formula  symmetry  method  remark  result
monoclinic ErBeNiPd  C2  ML-DFT (r2SCAN)  -  bulk modulus 118 GPa
hexagonal Rb2SiAs2  P-62c  ML-r²SCAN+rVV10  without LO-TO splitting  top optical phonon 459 cm⁻¹